Neither calculated nor measured, every value below is a machine-learned model's estimate of what the named method would find. Some random noise has been added.

For a layer of Ti(0001) on a substrate of Sr-ended SrHfO3(010) (orthorhombic perovskite structure) with O at a coverage of 0.29 ML sandwiched between them (remark: this method failed a lab check: a work of adhesion's change between two substrates), we find the ML-estimated r2SCAN+rVV10 relaxed work of separation to be 1.7 J/m2.
Method: ML-estimated r2SCAN+rVV10; property: interfacial work of separation; structure: an interface holding S at 1.57 monolayer coverage between Pb(001) and Pd2Si(10-11) (Fe2P structure) (remark: this method has passed no lab check, and failed one on pairs that react); value: 1.2 J/m².
Going by ML-estimated r2SCAN, the relaxed separation energy per unit area for the Co(0001)/ZrO2(101) (tetragonal zirconia structure) interface with O at a dose of 4.4e14 cm^-2 (remark: not checked against measurements) should be 1.24 J/m².
Q: What is the ML-estimated r2SCAN relaxed adhesion energy (work per area to split the interface, minimized over which surface keeps the impurity) for the Sn(100)/ζ-Fe2N-type W2C(111) boundary decorated with 8.2e14 atoms/cm² of B (remark: not checked against measurements)? A: about 0.9 J/m².
As for TiN(001) on Al-ended 211 MAX-type V2AlC(0001) with S at 0.40 monolayer coverage trapped beneath the film (remark: this method has passed no lab check, and failed one on pairs that react), the relaxed interfacial work of separation with ML-estimated r2SCAN+rVV10 comes out at about 1.4 J/m2.
Applied to a film of Ba(110) on N-ended Ti3AlN(001) (antiperovskite structure) with F at a dose of 1.3e15 cm^-2 at the interface (remark: not checked against measurements), ML-estimated r2SCAN gives the film-substrate work of separation (including relaxation, with the impurity remaining on the surface where it is more stable) as 0.29 J/m2.
If ML-estimated r2SCAN is used for the interface between Sn(100) and ζ-Fe2N-type W2C(111) containing H at a dose of 7.1e14 cm^-2 (remark: not checked against measurements), the resulting relaxed work of separation (impurity left on the energetically preferred surface) is 1.4 J/m².
System: Cr(110)/NbB(111) (CrB structure) with Cl at a dose of 1.3e15 cm^-2 between film and substrate (remark: not checked against measurements); functional: ML-estimated r2SCAN; relaxed film-substrate work of separation: 2.05 J/m².
For Ag(111) in contact with ZrN(001) (rock salt structure) across an interface containing 1.3e15 atoms/cm² of F (remark: this method has passed no lab check, and failed one on pairs that react), we find the ML-estimated r2SCAN+rVV10 separation energy per unit area (after relaxation, impurity kept on the side that minimizes the energy) to be 0.9 J/m².
Density functional theory with ML-estimated r2SCAN puts the work of separation for Ag(111) in contact with VSi2(11-21) (C40 structure) across an interface containing 11.4 atoms of Cl per square nanometre (remark: not checked against measurements) at 1.06 J/m².
With exchange and correlation described by ML-estimated r2SCAN+rVV10, the relaxed separation work for Ta-ended tungsten carbide-type TaN(10-12) coated with Cr(110), with 0.56 ML of B at the boundary (remark: this method has passed no lab check, and failed one on pairs that react) is about 4.6 J/m².
System: rhombohedral trifluoride-type AlF3(11-20) covered first with Mn impurities at 2.9e14 cm⁻² and then with Ni(111) (remark: this method failed a lab check: a work of adhesion's change between two substrates); functional: ML-estimated r2SCAN+rVV10; relaxed work of separation (impurity left on the energetically preferred surface): 0.6 J/m2.
Within the ML-estimated r2SCAN+rVV10 approximation, the relaxed interfacial work of separation for the Pd(001)/bixbyite-type In2O3(110) junction incorporating an amount of P equivalent to 1.11 ML (remark: this method failed a lab check: a work of adhesion's change between two substrates) takes the value about 1.5 J/m².
